Estimated by a model fitted to DFT

According to ML-predicted r2SCAN+rVV10, C2/m TaTe2(20-1) on I4/mmm In(101) has an ideal work of separation (W_sep) of 0.59 J m-2.

At the ML-predicted r2SCAN+rVV10 level, Sb(0001) on TiO2(100) (rutile structure) (remark: this method failed a lab check: a work of adhesion's change between two substrates) shows a separation work of 0.28 J m-2.

At the ML-predicted r2SCAN+rVV10 level, a film of Co2Al9 (101) on Au (110) shows an ideal work of separation (W_sep) of 3.05 J m-2.

According to ML-predicted r2SCAN+rVV10, a film of CaHCl (001) on Bi2GeO5 (100) has an ideal work of separation (W_sep) of 0.57 J m-2.

At the ML-predicted r2SCAN+rVV10 level, a film of BaPdS2 (010) on BaSiO3 (001) shows an ideal work of separation (W_sep) of 0.81 J m-2.

According to ML-predicted r2SCAN+rVV10, a film of ZnGeAs2 (110) on CaS (100) has an ideal work of separation (W_sep) of 0.48 J m-2.

According to ML-predicted r2SCAN+rVV10, C49-structured ZrSi2 (001) with a Rh (001) overlayer (remark: this method has passed no lab check, and failed one on pairs that react) has a separation work of 4.83 J m-2.

At the ML-predicted r2SCAN+rVV10 level, a film of Gd2BiO2 (103) on Dy2O2Te (103) (remark: this method failed a lab check: work of separation) shows an ideal work of separation (W_sep) of 1.41 J m-2.